Rough figures, taken from calculations and perturbed at random

monoclinic HfO2 (space group P21/c), In on Hf's site next to interstitial F | approximate HSE06 hybrid DFT (remark: In_Hf–F_i(0) can rearrange into a lower defect; the host may rearrange around In_Hf–F_i(0); In_Hf–F_i can rearrange into a lower defect; the host may rearrange around F_i(0); F_i can rearrange into a lower defect) | pair binding energy (isolated defects minus complex) for neutral defects 1.34 eV